# ML estimates for possibly hypothetical materials (not first-principles results)

Crystal  Symmetry  Theory  Density ρ [g cm⁻³]
BaSi2O5  Cmce  ML-DFT-PBEsol  4.86
Ba3Cu2Sn7  P-6  ML-DFT-r2SCAN  6.50
SrAm2O4  P-1  ML-r²SCAN+U  8.90
Nb3Ag4SnSb7Mo3  P4  ML-DFT-r2SCAN  8.71
AcCdSiI  R-3m  ML-r²SCAN+rVV10  6.14
SrLa2Pt9  Amm2  ML-DFT-r2SCAN  14.9
PtTiTeSe6  P2_1/m  ML-r²SCAN+rVV10  6.42
Zr2Sc4In3B2C  P4/mmm  ML-DFT-r2SCAN  5.62
BaPdWO6  P312  ML-DFT-HSE06  6.33
RbNa(NO3)2  C2/c  ML-DFT-r2SCAN  2.64
Zn63Pt  Fmm2  ML-DFT-r2SCAN  7.63
TmSc3Zn2Sn3O14  P1  ML-DFT-r2SCAN  6.13
Rb3Nb2Cl9  P63/mmc  ML-r²SCAN+rVV10  3.38
Li5Au6  Immm  ML-DFT-r2SCAN  11.4
Ba2MnO4  P-42_1c  ML-r²SCAN+U  5.68
Rb2Y3O6  C2/m  ML-DFT-r2SCAN  4.45